compound; space group; method; remark; predicted band gap with spin-orbit coupling [eV]
BaLuCo4O7; Cc; ML-r²SCAN+U; -; 0.91
palladium platinum boride PdPt3B2; Pm, no. 6; ML-r2SCAN meta-GGA; -; 0.00
Tb4RhIn intermetallic; F-43m, no. 216; ML-r2SCAN meta-GGA; 4f levels left out; 0.00
thallium aluminum actinium selenide Tl3AlAc2Se6; Cc, no. 9; ML-r²SCAN+rVV10; -; 2.00